Crystal  Symmetry  Theory  Effective mass (holes) [m₀]
CoLuYSr3PO10  P-1  ML-r²SCAN  8.1
MnSrC4O10  P4/ncc  ML-r2SCAN+U  22.0
SnCaBa3GeTe6  P2_1/m  ML-r²SCAN  0.87
RaNa2SnO4  C2221  ML-r²SCAN  4.7
SbS2F6  P-1  ML-r2SCAN+rVV10  8.6
HfLi2Te2S  Immm  ML-r²SCAN  0.292
CdZnO2  Pmc21  ML-r²SCAN  1.68
CsFeVCl6 (cesium iron vanadium chloride)  P312  ML-r2SCAN+U+rVV10  18.8
TiI2Cl  Amm2  ML-r2SCAN+U+rVV10  2.37
Mn5HgTl2Rb2Te8  P2_12_12  ML-r2SCAN+rVV10  1.27
CdCo(SeCN)4  I-4  ML-r²SCAN  6.8
Sc5ZrBa2K3Se13  Cmcm  ML-r²SCAN  0.63
AgMgAlF6  P-31c  ML-r²SCAN  7.6
Sr5PbBr12 (strontium lead bromide)  C2/m  ML-r2SCAN+rVV10  3.6
Eu2BaTe2F3  Cmce  ML-r²SCAN  21.1
HfMg2CdPd2O9  I-4  ML-r²SCAN  3.8
lawsonite (CaAl2Si2O7(OH)2·H2O)  Cmcm  ML-r²SCAN  2.74
AgCu6Zr3Li4Br23  P-1  ML-r2SCAN+rVV10  6.6
Hf2MoH8C6O8  R3m  ML-r2SCAN+rVV10  3.18
ZnAu3C24F49  C2  ML-r²SCAN  17.2
LaAg2InF8  P2/m  ML-r²SCAN  11.7
Li3Cd2NbO6 (lithium cadmium niobium oxide)  R-3  ML-r²SCAN  2.13
CsRbPb2Sb2 (cesium rubidium lead antimonide)  P3m1  ML-r2SCAN+rVV10  0.33
H14C7O6  Pna2_1  ML-r2SCAN+rVV10  8.0
NiTlAs3O9  R3  ML-r2SCAN+U  5.6
Zn3AsFCl2  Pm  ML-r2SCAN+rVV10  0.42
Sb5Te3PS6  Cc  ML-r2SCAN+rVV10  0.91
VNaH3BP2O10  C2/c  ML-r2SCAN+U  11.0
Cs2Li2PuSe4  Pc  ML-r2SCAN+rVV10  2.01
Ca3In4O9  C2/m  ML-r2SCAN+rVV10  3.4
ZnBaOSe  P6_3mc  ML-r2SCAN+rVV10  1.08
BaSr2ZnCuSi6O17  P-1  ML-r²SCAN  22.3